Estimated by a model fitted to DFT

P4/mmm MnAl(001) on P6/mmm YSi₂(112̄0) by surrogate r²SCAN+rVV10 => work of separation 2.8 J m-2
P4/mmm FePt(001) on P6₃mc BeO(0001)B by surrogate r²SCAN+rVV10 (remark: this method failed a lab check: work of separation) => work of separation 1.6 J m-2
Pm3̄m VIr₃(110) on Pnna BiTaO₄(010) by surrogate r²SCAN+rVV10 (remark: this method failed a lab check: work of separation) => work of separation 1.7 J m-2
P6̄m2 WC(112̄0) on P6₃mc MoN(112̄0) by surrogate r²SCAN+rVV10 => work of separation 5.9 J m-2